Estimates, from a fitted model

For each compound: ML-estimated bulk modulus K [gigapascals]; ML-estimated thermal conductivity [W m⁻¹ K⁻¹]; ML-estimated melting temperature T_m [K]
ZnMgCdF6 90 3.55 1200
Rh4CrLiO8 170 6.3 1800
PdBi3 54 10.9 670
Zr1.4TiIr0.6C3 250 15.3 2800
BaGeN2 100 5.9 1700
InAlO3 (R-3c, #167) 210 11.5 2100
MnMgSr2Si2 50 2.04 1400
Pt2ErCa2 76 29.8 1600
Lu2Pt0.75Ir1.25O7 190 4.12 1900
Al2Si0.935O4.408F1.54H0.46 150 6.7 1500
Cs0.83Fe1.634Mn0.086Se2 (I4/mmm, #139) 22 1.20 1200
Co0.99Si0.01 190 130 1700
SnBrO 26 1.54 720
Co2S3O8 38 2.69 830
Ca2Fe2CuSbO8 140 2.82 1600
AuH 59 10.5 620
Ca2NiTeO6 150 2.93 2000
Si0.2GeS1.8 (Ibam, #72) 21 2.18 860
NiSiO3 140 7.1 1800
C0.8Ta0.2N0.927 34 10.4 910
YCd0.8Si0.2 63 6.6 1400
In2TaAsO8 150 4.86 1800
ZnCs6Se4 16 0.54 980
CoTmS3 80 2.50 1500
Al0.3Co0.7O2H 150 5.2 1300
EuCa2(SN)2 (C2/c) 71 2.69 1500
K2Ge 15 0.94 850
Fe0.83Mg1.17IrO4 160 7.1 1700
VP4O4 43 4.92 1100
Ge5SO4 38 2.39 920
NiSb3 (Pnma, #62) 90 20.5 930
Sm1.85Bi0.15Ir2O7 200 3.12 1900